Approximate values: calculated results with some random noise added.

The approximate DFT-r2SCAN intergranular segregation free energy for Cu with In in solid solution (650 K) is about -0.7 eV.
Note on Ti with Ag in solid solution (750 K): intergranular segregation free energy with approximate DFT-r2SCAN is -0.32 eV.
The intergranular segregation free energy obtained with approximate DFT-r2SCAN for Ir with Na in solid solution (700 K) is about -0.72 eV.
In the approximate DFT-r2SCAN description of Rh with Ti in solid solution (400 K), the intergranular segregation free energy is about -0.13 eV.
Approximate DFT-r2SCAN predicts the intergranular segregation free energy for Sc solute in hcp Co at 850 K to be about -0.7 eV.
If approximate DFT-r2SCAN is used for Cr in Mo at 550 K, the resulting intergranular segregation free energy is about -0.61 eV.
If you need the intergranular segregation free energy for Co with In in solid solution (800 K), approximate DFT-r2SCAN gives about -1.0 eV.
Here the intergranular segregation free energy for Ti with Nb in solid solution (600 K) is given by approximate DFT-r2SCAN as -0.34 eV.
For Nb in Au at 500 K, the intergranular segregation free energy expected from approximate DFT-r2SCAN is about -0.16 eV.
Within approximate DFT-r2SCAN, the intergranular segregation free energy for Pt solute in hcp Co at 800 K comes to 0.05 eV.
The approximate DFT-r2SCAN data give the intergranular segregation free energy for Rh with In in solid solution (500 K) as -0.56 eV.
For Ir with Ga in solid solution (400 K), we find the approximate DFT-r2SCAN intergranular segregation free energy to be about -0.69 eV.
